Estimated by a model fitted to DFT

| Compound | Symmetry | Case | Theory | Remark | Result |
|---|---|---|---|---|---|
| alpha-quartz SiO2 | P3_221, trigonal | Ca-Sn pair (Ca_Si–Sn_Si) | surrogate hybrid DFT (HSE06) | - | complex binding energy (Ca_Si⁺ + Sn_Si⁰ → (Ca_Si–Sn_Si)⁺, energy released on pairing) 0.55 eV |
| hexagonal GaN | - | Si-vacancy pair (Si_Ga–V_Ga) | ML-hybrid DFT (HSE06) | shallow levels aren't counted | (+/0) level relative to the valence band maximum 0.96 eV |
| AlAs | F-43m | F migration by the vacancy mechanism, zinc-blende, on As's site, paired with a vacancy of As, charge +3 | ML-estimated DFT (r2SCAN) | - | migration barrier 2.37 eV |
| beta-Si3N4 | - | Ag-S pair (Ag_Si–S_N) | estimated hybrid DFT (HSE06) | - | complex binding energy (neutral defects, energy released on pairing) 5.59 eV |
| h-BN | - | Fe on B's site next to Zn on B's site | estimated hybrid DFT (HSE06) | shallow levels aren't counted | (+/0) level relative to the valence band maximum 0.55 eV |
| rutile SnO2 | P4_2/mnm, tetragonal | Be-Mg pair (Be_Sn–Mg_Sn) | estimated hybrid DFT (HSE06) | - | complex binding energy (Fermi energy at mid-gap, energy released on pairing) 0.79 eV |
| SiC | P6_3mc, hexagonal | diffusion of C-site Ti via C vacancies, 4H, charge state 0 | estimated DFT (r2SCAN) | - | migration barrier 4.44 eV |
| SnO | P4/nmm, tetragonal | interstitial Pt (Pt_i) diffusion, tetragonal, charge state +2 | ML-DFT (r2SCAN) | - | migration barrier 1.08 eV |
| zinc-blende CdTe | F-43m | Br on Te's site next to I on Te's site | surrogate hybrid DFT (HSE06) | - | complex binding energy (Fermi energy at the conduction band edge, energy released on pairing) -0.07 eV |
| ferroelectric orthorhombic HfO2 | - | Ba-Ca pair (Ba_Hf–Ca_Hf) | ML-predicted hybrid DFT (HSE06) | shallow levels aren't counted | (+/0) level relative to the valence band maximum 0.74 eV |
| c-In2O3 | - | Mg-Mn pair (Mg_In–Mn_In) | ML-predicted hybrid DFT (HSE06) | - | complex binding energy (Fermi energy at the conduction band edge, energy released on pairing) 0.03 eV |
| WS2 | P6_3/mmc, hexagonal | interstitial Si (Si_i) diffusion, bulk 2H, charge state 0 | ML-estimated DFT (r2SCAN) | - | migration barrier 1.11 eV |
| CaF2 | Fm-3m, cubic | O-vacancy pair (O_F–V_Ca) | ML-predicted hybrid DFT (HSE06) | - | complex binding energy (O_F⁺ + V_Ca⁻ → (O_F–V_Ca)⁰, energy released on pairing) 2.59 eV |
| C | Fd-3m, cubic | O-F pair (O_C–F_i) | estimated hybrid DFT (HSE06) | - | complex binding energy (O_C²⁺ + F_i⁻ → (O_C–F_i)⁺, energy released on pairing) 5.27 eV |
| zinc-blende GaP | F-43m | B on Ga's site next to interstitial Ni | ML-predicted hybrid DFT (HSE06) | - | complex binding energy (B_Ga⁰ + Ni_i⁰ → (B_Ga–Ni_i)⁰, energy released on pairing) 0.27 eV |
| YOF | R-3m | P migration by the interstitial mechanism, rhombohedral, charge +1 | ML-estimated DFT (r2SCAN) | - | migration barrier 1.21 eV |
| rutile (TiO2) | - | Br-Fe pair (Br_O–Fe_Ti) | ML-estimated hybrid DFT (HSE06) | - | complex binding energy (Br_O⁺ + Fe_Ti²⁻ → (Br_O–Fe_Ti)⁻, energy released on pairing) 0.41 eV |
| Ge | Fd-3m | Ti migration by the vacancy mechanism, diamond-cubic, on Ge's site, paired with a vacancy of Ge, charge -2 | estimated DFT (r2SCAN) | - | migration barrier 1.32 eV |
| sinoite (Si2N2O) | - | Cu-N pair (Cu_Si–N_Si) | ML-predicted hybrid DFT (HSE06) | shallow levels aren't counted | (−/2−) level relative to the valence band maximum 2.96 eV |
| InGaZnO4 | P2/m, monoclinic | Ge-Sn pair (Ge_In–Sn_Ga), ordered alloy structure | ML-estimated hybrid DFT (HSE06) | - | complex binding energy (Ge_In⁺ + Sn_Ga⁺ → (Ge_In–Sn_Ga)²⁺, energy released on pairing) -0.29 eV |
| BeO | P6_3mc, hexagonal | interstitial Ru (Ru_i) diffusion, wurtzite, charge state +4 | ML-DFT (r2SCAN) | - | migration barrier 3.03 eV |
| Au | Fm-3m, cubic | diffusion of Au-site As via Au vacancies, fcc | ML-estimated DFT (r2SCAN) | - | migration barrier 0.32 eV |
| theta-Al2O3 | C2/m, monoclinic | Ge-Ti pair (Ge_Al–Ti_Al) | estimated hybrid DFT (HSE06) | - | complex binding energy (Ge_Al⁻ + Ti_Al⁰ → (Ge_Al–Ti_Al)⁻, energy released on pairing) 0.33 eV |
| Rh | Fm-3m | Y migration by the vacancy mechanism, fcc, on Rh's site, paired with a vacancy of Rh | ML-DFT (r2SCAN) | - | migration barrier 2.14 eV |
| hexagonal La2O3 | P-3m1 | Al on La's site next to interstitial La | ML-estimated hybrid DFT (HSE06) | shallow levels aren't counted | (3+/2+) level's depth below the conduction band minimum 1.1 eV |
| rhombohedral LaAlO3 | R-3c | Ga on O's site next to W on La's site | surrogate hybrid DFT (HSE06) | - | complex binding energy (Fermi energy at the conduction band edge, energy released on pairing) 1.45 eV |
| MgO | Fm-3m, cubic | Ti-Y pair (Ti_Mg–Y_Mg) | estimated hybrid DFT (HSE06) | shallow levels aren't counted | (+/0) level relative to the valence band maximum 6.2 eV |
| wurtzite ZnO | P63mc | interstitial F next to interstitial F | ML-predicted hybrid DFT (HSE06) | - | complex binding energy (F_i⁰ + F_i⁰ → (F_i–F_i)⁰, energy released on pairing) 1.67 eV |
| monoclinic Ga2O3 | - | Ta-W pair (Ta_Ga–W_Ga) | estimated hybrid DFT (HSE06) | - | complex binding energy (Ta_Ga⁺ + W_Ga⁺ → (Ta_Ga–W_Ga)²⁺, energy released on pairing) -0.1 eV |
| zinc-blende GaAs | F-43m | Hf on Ga's site next to O on As's site | estimated hybrid DFT (HSE06) | - | complex binding energy (Hf_Ga⁺ + O_As⁺ → (Hf_Ga–O_As)²⁺, energy released on pairing) 0.1 eV |
| w-AlN | - | Br-Zn pair (Br_N–Zn_Al) | ML-predicted hybrid DFT (HSE06) | shallow levels aren't counted | (+/−) level relative to the valence band maximum 4.85 eV |
| MoS2 | P63/mmc | Nb migration by the interstitial mechanism, bulk 2H, charge +3 | ML-hybrid DFT (HSE06) | - | migration barrier 1.54 eV |